ML estimates for known or invented materials (not simulated directly)

Calculations on amorphous Ta0.64Si0.23Sr0.1Sc0.03O2.205 with ML-r2SCAN+rVV10 (remark: a learned potential made the glass) yield a Young's modulus of elasticity of 80 GPa.
Calculations on the neutral N vacancy in Ga4YN5 in R3m (N-rich chemical potentials) with ML-r²SCAN yield a ΔE_f of 1.6 eV.
Calculations on KCl(100) grown on SrTiN2(001) with ML-r2SCAN+rVV10 with HSE06 band edges yield a ΔE_v (KCl relative to SrTiN2) of -4.0 eV.
Calculations on amorphous S32Se16Si52 with ML-r2SCAN+rVV10 (remark: a learned potential made the glass) yield an energy of formation from the elements of -0.3 eV/atom.
Calculations on amorphous As35S46Sb6Se13 with ML-r2SCAN+rVV10 (remark: a learned potential made the glass) yield a density ρ of 3.6 g/cm^3.
Calculations on the Ta2C/Si(110) contact with ML-r²SCAN yield an areal energy density of the interface of 1.1 J m⁻².
Calculations on Al2Tm2Na2TeO10 in P2_1/c (for T = 300 K) with ML-r²SCAN yield an isotopically pure lattice thermal conductivity of 5 W/(m K).
Calculations on Ti2PdBi2 in C2/m with ML-r2SCAN+rVV10 yield a predicted VBM–CBM gap of 0.0 eV.